Estimated by a model fitted to DFT

surrogate HSE06 gives the Se(O)–Se(O) center in theta-Al2O3 in C2/m, #12 a binding energy (positive if they attract) (Se_O(+1) + Se_O(+1) → Se_O–Se_O(+2)) of 1.2 eV.
surrogate HSE06 gives Ta on Hf's site next to interstitial Cu in HfO2 in Pca21 a binding energy (positive if they attract) (Ta_Hf(0) + Cu_i(-1) → Ta_Hf–Cu_i(-1)) of 0.77 eV.